Estimated by a model fitted to DFT

[ML-predicted r2SCAN+rVV10] WC(10-10) (P-6m2) with a TiN(100) (Fm-3m) overlayer: interfacial work of separation = 2.12 J/m²
[ML-predicted r2SCAN+rVV10] TaO2(110) (P4_2/mnm) with a Bi2Ru2O7(100) (Fd-3m) overlayer: interfacial work of separation = 2.03 J/m²
[ML-predicted r2SCAN+rVV10] Pnma Cr3C(001) on C2/m TaAs2(20-1): interfacial work of separation = 4.04 J/m²
[ML-predicted r2SCAN+rVV10] SrZrO3(001) (Pnma) with an Al(110) (Fm-3m) overlayer (remark: this method failed a lab check: work of separation): interfacial work of separation = 1.72 J/m²
[ML-predicted r2SCAN+rVV10] Pmc21 AlGaN2(100) [wurtzite (11-20)] on P63/mmc Zr2N2S(0001): interfacial work of separation = 1.97 J/m²
[ML-predicted r2SCAN+rVV10] ScNi2(111) (Fd-3m) with a Ta2C(0001) (P-3m1) overlayer: interfacial work of separation = 5.16 J/m²
[ML-predicted r2SCAN+rVV10] MgPd(110) (Pm-3m) with an Ir3Ge7(110) (Im-3m) overlayer: interfacial work of separation = 2.38 J/m²
[ML-predicted r2SCAN+rVV10] Pm-3m Cu3Au(111) on Pnma SnSe(100) (remark: this method failed a lab check: work of separation): interfacial work of separation = 1.1 J/m²